Approximate values from a learned model for possibly hypothetical materials.

According to ML-DFT (r2SCAN), W11TeO36 (C222) has an energy separation between the two lowest conduction bands of 0.13 eV.